Within ML-DFT-r2SCAN, a neutral vacant O site in La4ZnO7 [#12] (at the O-rich extreme) is found to have a formation energy of 4.49 eV.
Within ML-DFT-r2SCAN, a neutral vacant Be site in BeGaBO4 [#24] (at the Be-rich extreme) is found to have a formation energy of 9.45 eV.
A neutral vacant Zr site in ZrFe3 [#139] (at the Zr-rich extreme) was studied in ML-DFT-r2SCAN, where its formation energy equals 2.86 eV.
A neutral vacant Al site in Ta3Be4Nb4Al2W [#6] (at the Al-rich extreme) was studied in ML-DFT-r2SCAN, where its formation energy equals 3.62 eV.
Within ML-DFT-r2SCAN, a neutral vacant Hf site in LaHfSbO5 [#81] (at the Hf-rich extreme) is found to have a formation energy of 11.95 eV.
A neutral vacant Y site in HgYAuS3 [#63] (at the Y-rich extreme) was studied in ML-DFT-r2SCAN, where its formation energy equals 8.46 eV.
A neutral Ti vacancy in Ti3Sn [Cmcm] (Ti-rich) was studied in ML-DFT-r2SCAN, where its formation energy equals 1.65 eV.
A neutral vacant Pt site in SrLaPt [#59] (at the Pt-rich extreme) was studied in ML-DFT-r2SCAN, where its formation energy equals 2.94 eV.
Within ML-DFT-r2SCAN, a neutral vacant C site in Ti3C2N [#71] (at the C-rich extreme) is found to have a formation energy of 0.79 eV.
A neutral vacant N site in Sc6Mn2InSiN5 [#63] (at the N-rich extreme) was studied in ML-DFT-r2SCAN, where its formation energy equals 3.58 eV.
A neutral vacant Si site in TiFe4CoSi2 [#160] (at the Si-rich extreme) was studied in ML-DFT-r2SCAN, where its formation energy equals 3.01 eV.
Within ML-DFT-r2SCAN, a neutral Fe vacancy in Bi3FeO6 [Cmc21] (Fe-rich) is found to have a formation energy of 5.78 eV.
Within ML-DFT-r2SCAN, a neutral N vacancy in TiMoN2 [P63/mmc] (N-rich) is found to have a formation energy of 0.60 eV.
A neutral vacant Al site in Sn4Ag4Al2Te9 [#55] (at the Al-rich extreme) was studied in ML-r2SCAN+rVV10, where its formation energy equals 2.13 eV.
Within ML-DFT-r2SCAN, a neutral O vacancy in Nd3ZnO [Cmcm] (O-rich) is found to have a formation energy of 6.54 eV.
A neutral vacant Mg site in Sr3Mg5MnAl [#162] (at the Mg-rich extreme) was studied in ML-DFT-r2SCAN, where its formation energy equals 0.80 eV.